Estimates, from a fitted model

Columns: ML-estimated band gap [eV]; ML-estimated formation enthalpy [eV/atom]
Ba₂Cu₀.₂₅Co₀.₇₅O₄: 1.09 -2.30
SrScSi₄N₇: 4.58 -1.49
InHg₄As₁.₂Br₄.₈: 2.24 -0.56
LiP₃Pt₄O₁₂: 2.54 -1.65
Cu₇CTe₅I: 1.36 -0.01
Se4PtF: 1.23 -0.49
MnSb₂MoO₇: 2.29 -1.78
CdTe₆Si₂Ag₂: 1.35 -0.23
KTbSe₂: 3.02 -2.00
EuAg₂SnTe₀.₀₄Se₃.₉₆: 1.51 -0.81
SiN₃I₂: 3.35 -0.06
Ag₈Ge₀.₀₅Si₀.₉₅S₆: 1.57 -0.26
InAs₀.₉Bi₀.₁: 0.22 -0.25
Na₀.₅GePb₁.₇₅S₃.₈O₀.₂: 2.13 -0.63
ZnCu10Ge2S10: 1.65 -0.40
Mn₂Fe₀.₀₈V₁.₉₂O₇: 1.82 -2.30